Machine-learning estimates, not calculations

ML-predicted HSE06 run on silicon, -2 state of substitutional N on the Si sublattice diffusing with a Si vacancy finished: migration barrier = 2.65 eV
ML-predicted HSE06 run on Ge in Fd-3m, interstitial Mn carrying total charge 0, diamond-cubic finished: migration barrier = 0.32 eV
ML-estimated r2SCAN run on Sc2O3 in Ia-3, Hf on the Sc site paired with a Sc vacancy with charge -2, bixbyite finished: migration barrier = 2.95 eV
ML-estimated r2SCAN run on rock-salt MgO, Ti on interstitial sites in the +3 charge state finished: rate-limiting migration barrier = 1.62 eV
ML-predicted HSE06 run on SnO2, Ba atom at an interstitial site in the +2 charge state, rutile finished: kinetic barrier to long-range diffusion = 1.5 eV
surrogate r2SCAN run on Al2O3 in C2/m, Al-site Re with an adjacent Al vacancy [+1], θ-phase finished: migration energy = 3.19 eV
surrogate HSE06 run on SnO, interstitial K atom carrying total charge +1, tetragonal finished: migration barrier = 0.54 eV
ML-r2SCAN run on wurtzite GaN, interstitial Re atom with charge +3 finished: kinetic barrier to long-range diffusion = 2.03 eV
estimated HSE06 run on ZnTe, Zn-site Ge with an adjacent Zn vacancy with charge 0, zinc-blende finished: migration barrier = 1.77 eV
surrogate r2SCAN run on AlAs in F-43m, Be atom at an interstitial site in the +2 charge state, zinc-blende finished: hopping barrier for long-range diffusion = 0.49 eV
ML-estimated r2SCAN run on SiC in P63mc, +2 state of S_C bound to a nearest-neighbour C vacancy, 4H finished: activation energy for migration = 4.55 eV
ML-estimated r2SCAN run on TiO2, Te(i)(+6), anatase finished: rate-limiting migration barrier = 2.46 eV